Q: What does ML-r2SCAN+rVV10 shifted to the HSE06 gap give for ZnBe3Te4 in R3m?
A: The refractive index n (λ → ∞) is 2.62.

Task: estimate the ML-r2SCAN+rVV10 shifted to the HSE06 gap result for C₉H₇I₂Pa in P1̄.
Answer: refractive index n (λ → ∞) 2.06

Task: estimate the ML-r2SCAN+U shifted to the HSE06 gap result for Fe₂O₇SnTm in P2/c.
Answer: refractive index n (λ → ∞) 2.70

Q: What does ML-r2SCAN+rVV10 shifted to the HSE06 gap give for Tl2Pb2UO6 in C2/m?
A: The refractive index n (λ → ∞) is 2.30.

Q: What does ML-r2SCAN+rVV10 shifted to the HSE06 gap give for Cl₆PaSn in R3̄?
A: The refractive index n (λ → ∞) is 1.86.

Q: What does ML-r2SCAN+U shifted to the HSE06 gap give for O₄TiZn₂ in Pnma?
A: The refractive index n (λ → ∞) is 1.86.

Task: estimate the ML-r2SCAN+rVV10 shifted to the HSE06 gap result for H₁₀P₂Si₇ in Fdd2.
Answer: refractive index n (λ → ∞) 2.17

Q: What does ML-r2SCAN+rVV10 shifted to the HSE06 gap give for NaOTl in Pmmn?
A: The refractive index n (λ → ∞) is 2.72.

Task: estimate the ML-r2SCAN shifted to the HSE06 gap result for YGd15O24 in Pm.
Answer: refractive index n (λ → ∞) 1.95

Q: What does ML-r2SCAN shifted to the HSE06 gap give for Cs2TlBrCl2F12 in P1?
A: The refractive index n (λ → ∞) is 1.63.

Q: What does ML-r2SCAN shifted to the HSE06 gap give for BaN₇Si₄Y in P6₃mc?
A: The refractive index n (λ → ∞) is 2.14.

Q: What does ML-r2SCAN shifted to the HSE06 gap give for Bi₃Cu₃O₂₀Te₄Tl₄ in P1̄?
A: The refractive index n (λ → ∞) is 2.20.

Q: What does ML-r2SCAN shifted to the HSE06 gap give for CaCd₃Cu₈Ge₄O₁₂Te₄ in Pmc2₁?
A: The refractive index n (λ → ∞) is 2.45.

Q: What does ML-r2SCAN shifted to the HSE06 gap give for Na₂O₈SnV₂ in P3̄?
A: The refractive index n (λ → ∞) is 1.84.

Task: estimate the ML-r2SCAN shifted to the HSE06 gap+SOC result for Cl₆MgSrTl₂ in R3̄.
Answer: refractive index n (λ → ∞) 1.85

Q: What does ML-r2SCAN+rVV10 shifted to the HSE06 gap give for ClH₁₃N₁₆ in P1̄?
A: The refractive index n (λ → ∞) is 1.66.

Task: estimate the ML-r2SCAN+U shifted to the HSE06 gap result for MoNb2O6 in P42/mnm.
Answer: refractive index n (λ → ∞) 3.16

Task: estimate the ML-r2SCAN+rVV10 shifted to the HSE06 gap result for FrPrH₂₈C₂₆O₁₄ in P1̄.
Answer: refractive index n (λ → ∞) 1.71

Task: estimate the ML-r2SCAN shifted to the HSE06 gap+SOC result for Po₂RbY in P2.
Answer: refractive index n (λ → ∞) 2.70

Task: estimate the ML-r2SCAN shifted to the HSE06 gap result for O₄SnW in P2/c.
Answer: refractive index n (λ → ∞) 2.35

Q: What does ML-r2SCAN shifted to the HSE06 gap+SOC give for Lu₂MgO₆Ti in P1̄?
A: The refractive index n (λ → ∞) is 2.05.

Q: What does ML-r2SCAN+U shifted to the HSE06 gap give for Cs₂O₄PdSn in Amm2?
A: The refractive index n (λ → ∞) is 1.82.

Task: estimate the ML-r2SCAN+U+rVV10 shifted to the HSE06 gap result for Br₄Li₂V in Cmmm.
Answer: refractive index n (λ → ∞) 1.85

Task: estimate the ML-r2SCAN+rVV10 shifted to the HSE06 gap result for Na3NbS4 in Pnma.
Answer: refractive index n (λ → ∞) 2.19